A fitted model's guesses for possibly hypothetical materials:

ML-DFT-HSE06 run on NaSbO2 (R-3, #148) finished: E_f = -1.5 eV/atom
ML-DFT-r2SCAN run on HfAg4Ge6W2O22 (C2/c, #15) finished: E_f = -1.8 eV/atom
ML-DFT-r2SCAN run on Hf2FeCo9SiNiB4 (P4/mbm) finished: E_f = -0.4 eV/atom
ML-DFT-r2SCAN run on MnGaHg (I4/mmm, #139) finished: E_f = 0.0 eV/atom
ML-DFT-r2SCAN run on AgAu3Zn4 (R-3m, #166) finished: E_f = -0.2 eV/atom
ML-DFT-r2SCAN run on SOW (P-4) finished: E_f = -1.4 eV/atom
ML-DFT-r2SCAN run on Hf3LaN (Cm, #8) finished: E_f = -0.7 eV/atom
ML-r²SCAN+rVV10 run on NiAu4S3 (C2, #5) finished: E_f = -0.1 eV/atom
ML-DFT-PBEsol run on YHf3O (Pm-3m, #221) finished: E_f = -1.0 eV/atom
ML-DFT-r2SCAN run on Sc4CoRu2Sn (Cm, #8) finished: E_f = -0.5 eV/atom
ML-DFT-r2SCAN run on Ba2TiAgO6 (I41/acd) finished: E_f = -2.3 eV/atom
ML-DFT-r2SCAN run on ZrNiB4 (Cmmm, #65) finished: E_f = -0.6 eV/atom
ML-DFT-r2SCAN run on Pb7SnTe8 (Fm-3m, #225) finished: E_f = -0.5 eV/atom
ML-r²SCAN+rVV10 run on NaCu2SbCl6 (R-3, #148) finished: E_f = -1.1 eV/atom
ML-DFT-r2SCAN run on Ca3Ce2Al8Zn4Si11 (R3m) finished: E_f = -0.3 eV/atom
ML-HSE06+D3 run on Tl2TiBr6 (P2_1/c, #14) finished: E_f = -1.2 eV/atom
ML-r²SCAN+U run on BaMo3(BO3)4 (C2, #5) finished: E_f = -2.5 eV/atom
ML-DFT-r2SCAN run on Ca4Zr3Cu10Sn9 (Cccm) finished: E_f = -0.4 eV/atom
ML-DFT-HSE06 run on LaAc3S4Te2 (C2/m, #12) finished: E_f = -2.3 eV/atom
ML-DFT-r2SCAN run on HoCo2Sb2 (I4/mmm, #139) finished: E_f = -0.4 eV/atom
ML-r²SCAN+rVV10 run on Bi12Au5Ag (C2/m) finished: E_f = 0.0 eV/atom
ML-r²SCAN+rVV10 run on TlDySe4 (P4/nbm) finished: E_f = -1.1 eV/atom
ML-HSE06+D3 run on C24H20O2Sb8S16 (P-1, #2) finished: E_f = 0.0 eV/atom
ML-DFT-r2SCAN run on In2AlF9 (P321, #150) finished: E_f = -3.2 eV/atom